- HgLi2GeSeS3 (space group Cm), Zn on the S site (ZnS), defect formation energy minimized over growth conditions: ML-r²SCAN with HSE06 band edges (remark: further charges may be stable) formation energy with the Fermi level at midgap 2.2 eV
- Ag36Rb7Ge22 (space group Fm-3m), Ag/Rb site exchange, charge: 0: ML-r²SCAN+rVV10 antisite pair formation energy (nearby sites) 1.6 eV
- Fm-3m PbS(111) on I4/mmm BaO2(001): ML-r²SCAN+rVV10 (remark: this method failed a lab check) work of separation 0.3 J m⁻²
- glassy 47.1Al2O3–52.9BaO (mol%): ML-r²SCAN+rVV10 (remark: a learned potential made the glass) Young's modulus 70 GPa
- glassy Ge28Sb31As11Se30: ML-r²SCAN with HSE06's shift (remark: a learned potential made the glass; this method failed a lab check) predicted Tauc band gap 0.5 eV
- Sc5Te3 (10-11) surface (space group P6_3/mcm): ML-r2SCAN meta-GGA E_surf 0.8 J m⁻²
- Cu4SiP10 (space group R3m), missing Cu atom (VCu): ML-r²SCAN with HSE06 band edges (remark: further charges may be stable) acceptor level (0/-1) above Ev 0.0 eV
- RbMn(CN)3 (space group P21/c): ML-r2SCAN meta-GGA K0 27 GPa
- MnScInS3 (space group Cmcm): ML-r2SCAN meta-GGA effective mass of electrons 1.8 m_0
- L10 NbIr(110)/monoclinic InNbO4(110) interface: ML-r²SCAN+rVV10 with HSE06 band edges (remark: this method failed a lab check) n-type barrier height 0.9 eV
- Pt2Mn3LaO11 (space group I4/mmm): ML-r2SCAN meta-GGA E_f -1.7 eV/atom
- glassy 57TiO2–31SiO2–12MgO (mol%): an ML model of a learned potential mass per unit volume 3.4 g/cm³